Surrogate-model predictions

According to ML-r2SCAN, S on Si moving with a neighbouring V_Si with charge +2 in 4H-SiC has a migration barrier of 6.01 eV. According to ML-HSE06, Sb substituting for Si and substitutional Be on the Si site side by side in silicon has a charge-neutral pair binding energy of 2.28 eV.